ML-r2SCAN meta-GGA gives a neutral O vacancy in Sr3Si6O9N4 (space group P3) (O-rich) a formation energy E_f of 5.62 eV.
ML-r2SCAN meta-GGA predicts that a neutral O vacancy defect (VO) in Cs2Tl4Mo3O12 (space group R3) (O-rich) has a formation energy E_f of 4.56 eV.
ML-r2SCAN meta-GGA gives a neutral La vacancy defect (VLa) in La4C5 (space group Pbam) (La-rich) a formation energy E_f of 2.80 eV.
ML-r2SCAN meta-GGA predicts that a neutral Ga vacancy in TbGaO3 (space group Pnma) (Ga-rich) has a formation energy E_f of 9.47 eV.